Machine-learning estimates for possibly hypothetical materials (not calculations)

Q: What does ML-DFT-r2SCAN give for Sr2RhO5 (space group Pnma)?
A: The ε(0) is 23.1.

Task: estimate the ML-DFT-HSE06 result for CuGaTaSe3 (space group Cmcm).
Answer: estimated energy band gap 0.00 eV

Task: estimate the ML-DFT-r2SCAN result for ScF3 (space group Pnma).
Answer: formation enthalpy -3.92 eV atom⁻¹

Task: estimate the ML-HSE06 + spin-orbit coupling result for Si0.8125Ge0.1875/In0.375Ga0.625P on Si(110) (remark: this method failed a lab check).
Answer: valence band offset (Si0.8125Ge0.1875 relative to In0.375Ga0.625P) 0.14 eV

Task: estimate the ML-DFT-r2SCAN result for BaSc5GaCoGe6(110) (space group I4mm).
Answer: γ_surf 0.94 J/m2

Q: What does ML-DFT-r2SCAN give for Hf6PtSn2(11-20) (space group P-62m)?
A: The γ_surf is 1.86 J/m2.

Q: What does ML-DFT-r2SCAN give for ZnO(0001) covered by Nb3Ga?
A: The γ_int is -1.49 J/m2.

Task: estimate the ML-r2SCAN+rVV10 result for orthorhombic ZrSi(010)/cubic SrZrO3(100), lattice match 2 (remark: this method failed a lab check).
Answer: interface separation energy 1.35 J/m2

Task: estimate the ML-DFT-r2SCAN result for the Co(Sb) alloy at 400 K.
Answer: intergranular segregation free energy -0.70 eV

Task: estimate the ML-r2SCAN+rVV10 with HSE06 band edges result for the hexagonal Mg(10-11)/cubic SrTiO3(110) contact (remark: this method failed a lab check).
Answer: electron barrier height 0.07 eV

Q: What does ML-DFT-r2SCAN give for the (111) surface of RuS2 (space group Pa-3) (from the bulk band edges)?
A: The ionisation energy is 6.44 eV.

Q: What does ML-DFT-r2SCAN give for K3RhF6 (space group C2/m) (remark: without LO-TO splitting)?
A: The ω_max(Γ) is 529 1/cm.

Task: estimate the ML-r2SCAN+rVV10 result for Pm-3m TiTc(100) on P-3m1 Sb2Te(0001), fit 2 (remark: this method failed a lab check).
Answer: interface separation energy 3.12 J/m2

Task: estimate the ML-DFT-PBEsol result for Sc6Ge2VS6 (space group Fm-3m).
Answer: bulk modulus K 93 GPa

Task: estimate the ML-DFT-HSE06 result for LuTiO3Cl (space group Cmcm).
Answer: estimated energy band gap 4.60 eV

Q: What does ML-r2SCAN with HSE06's shift give for a-Ta0.65Bi0.35O2.15 (remark: a learned potential made the glass; this method failed a lab check)?
A: The estimated Tauc optical gap is 4.19 eV.

Task: estimate the ML-DFT-r2SCAN result for V8InGaRu10 (space group P4/mmm).
Answer: shear modulus G 104 GPa

Q: What does ML-HSE06 + spin-orbit coupling give for the Si0.4375Ge0.5625/Cd0.0625Mg0.9375S0.75Se0.25 interface grown on Si0.375Ge0.625(001) (remark: this method failed a lab check)?
A: The valence band offset (Si0.4375Ge0.5625 relative to Cd0.0625Mg0.9375S0.75Se0.25) is 2.23 eV.

Task: estimate the ML-DFT-r2SCAN result for crystalline Nb3Ca on a-Al2O3 (remark: a learned potential made the glass).
Answer: work of separation W_sep without relaxation 3.37 J/m2

Q: What does an ML model of a dielectric-dependent hybrid + spin-orbit coupling give for β-AlGaO3/β-Al0.75Ga1.25O3 on β-Al0.5Ga1.5O3(−201) (remark: this method failed a lab check)?
A: The conduction band offset (β-Al0.75Ga1.25O3 relative to β-AlGaO3) is -0.26 eV.

Q: What does ML-DFT-HSE06 give for Zn2Fe3WO8 (space group C2/c)?
A: The ion-clamped dielectric constant is 4.71.

Task: estimate the ML-DFT-r2SCAN result for CaNi2As2(001) (space group I4/mmm).
Answer: electron work function 2.44 eV

Q: What does ML-DFT-r2SCAN give for Si3Sn8GeIr12 (space group P-62m)?
A: The Drude plasma frequency is 4.13 eV.

Task: estimate the ML-r2SCAN+rVV10 result for a-Si0.45Zn0.41K0.14O1.38 (remark: a learned potential made the glass).
Answer: energy of formation ΔEf -2.43 eV atom⁻¹

Task: estimate the ML-r2SCAN with HSE06 band edges result for the point defect Pm_Cd in AgCuCdSiSe4 (space group I-4) (remark: further charges may be stable; 4f levels left out).
Answer: (+/0) charge transition level above the VBM 1.36 eV

Task: estimate the ML-DFT-r2SCAN result for the (010) surface of ZnPdSi2O6 (space group C2/c).
Answer: ionisation energy 6.29 eV

Q: What does ML-r2SCAN+rVV10 with HSE06 band edges give for Sc(0001) on top of CaO(001)?
A: The electron barrier height is 0.95 eV.

Q: What does ML-DFT-r2SCAN give for the point defect Vac_Al^0 in LaAlO3 (space group Pnma) (Al-rich growth conditions)?
A: The defect formation energy is 13.14 eV.

Task: estimate the ML-DFT-r2SCAN result for Ir2LaMg(111) (space group Fm-3m).
Answer: γ_surf 1.04 J/m2

Task: estimate the ML-DFT-HSE06 result for Sc3Al5O12 (space group P-1).
Answer: estimated energy band gap 6.14 eV

Task: estimate the ML-DFT-r2SCAN result for Pt11Ge6 (space group P-4m2).
Answer: bulk modulus K 187 GPa

Task: estimate the ML-r2SCAN+rVV10 result for a-Te0.4Ge0.32Al0.28O1.86 (remark: a learned potential made the glass).
Answer: energy of formation ΔEf -1.82 eV atom⁻¹